Output of a DFT surrogate (not first-principles results).

ML-r²SCAN+rVV10 gives the (110) surface of AgGa5S8 (space group F-43m) an ionization potential of 6.0 eV. ML-r²SCAN+rVV10 predicts that Cs₁₆Ce₇InBr₁₄Cl₃₃ (space group P2₁/m, no. 11) has a formation energy of -2.3 eV per atom. ML-r²SCAN+rVV10 with HSE06 band edges gives an I-42m Cu₂CdGeTe₄(110)/Fdd2 Sr₃P₄(110) heterostructure, lattice match 2 a valence offset (film less substrate) of 0.1 eV. ML-HSE06 hybrid DFT gives K₂UTeO₇ (space group Ama2, no. 40) a predicted band gap of 3.8 eV. ML-r2SCAN meta-GGA predicts that Zr3TiO (space group Pm-3m) has a shear modulus of 71 GPa. ML-r²SCAN+rVV10 gives amorphous 34.3Al₂O₃-50.7CaO-14.9P₂O₅ (mol%) (remark: a learned potential made the glass) a formation energy of -3.2 eV/atom. ML-r2SCAN meta-GGA predicts that Co₄₄P₂₉Fe₈Ta₁₉ metallic glass (remark: a learned potential made the glass; the modulus is about 15% above a fully relaxed glass's) has a Young's modulus of 183 GPa. ML-r²SCAN, without spin-orbit coupling, averaged at 300 K gives Mg10Ga5Ge5I9Cl6 (space group Pmm2) a mean hole mass of 0.29 mₑ. ML-r²SCAN+rVV10 predicts that NaAg₃Cd₂Ge₂Te₈ (space group P-4, no. 81) has a bulk modulus of 39 GPa. ML-r²SCAN+rVV10 with HSE06 band edges gives Pm-3m LaSn3(110) on C2 BaTi2O5(10-1) (remark: this method failed a lab check) an electron barrier of 0.2 eV. ML-HSE06 + spin-orbit coupling predicts that In₀.₂₅Ga₀.₇₅As₀.₁₈₇₅Sb₀.₈₁₂₅/CdSe₀.₈₁₂₅Te₀.₁₈₇₅ grown on GaSb(110) (remark: this method failed a lab check) has a hole barrier from the first layer into the second of 1.1 eV. ML-r2SCAN meta-GGA predicts that the (100) surface of Ca3MnOs12O32 (space group P1) has a surface energy of 1.2 J/m². ML-r²SCAN+rVV10 predicts that LiCa₇Te₇Cl (space group P-4, no. 81) has a formation energy of -1.9 eV per atom. ML-r²SCAN+rVV10 gives Fm-3m CaF₂(110) grown on P-3m1 Ge₂Sb₂Te₅(0001) (remark: this method failed a lab check) a work of separation of 0.3 J/m². ML-r2SCAN meta-GGA gives ReTe₂(310) surface (space group I-43m, no. 217) an ionization potential of 4.7 eV. ML-DFT-LDA gives HfTa₄Nb (space group P-3m1, no. 164) a shear modulus of 51 GPa. ML-r²SCAN+rVV10 with HSE06 band edges predicts that P-6m2 WC(10-10) on a P-62m SrAs(10-10) substrate (remark: this method failed a lab check) has an electron barrier of -0.1 eV. ML-r²SCAN+rVV10 with HSE06 band edges gives a VS₂ contact to 1L ZrS₃ (remark: this method failed a lab check) an electron barrier of 0.9 eV. ML-r2SCAN meta-GGA gives Ca₂AsF(0001) surface (space group R-3m, no. 166) an ionization potential of 3.1 eV. ML-r2SCAN meta-GGA gives Al₁₅Fe₂Ni₂₀Ge₃(100) surface (space group P4/mmm, no. 123) a work function of 4.7 eV. ML-r2SCAN meta-GGA gives Mn₂V₂₀Zn₅Co₃Ni₁₀ (space group R-3m, no. 166) a bulk modulus of 173 GPa. ML-HSE06 hybrid DFT predicts that the Va_{Sb} defect in SbScTe₃ (space group R3m, no. 160) (remark: further charges may be stable) has a transition level above valence band (0/-1) of 0.0 eV. ML-r²SCAN+rVV10 gives Pm-3m PrCd(110) grown on R-3m RbSmO₂(10-14) (remark: this method failed a lab check) a work of separation of 0.9 J/m². ML-r2SCAN meta-GGA gives HgRhSiO₄(OH) (space group P-1, no. 2) a mean electron effective mass of 0.7 electron masses.